ML estimates for materials that may not exist

compound & symmetry & functional & remark & highest zone-center phonon frequency [cm-1] \\
\hline
AlInCdSe$_{4}$ & I$\bar{4}$, #82 & ML-r²SCAN+rVV10 & without LO-TO splitting & 364 \\
Hf5Pb3Se & P63/mcm & ML-DFT-r2SCAN & without LO-TO splitting & 224 \\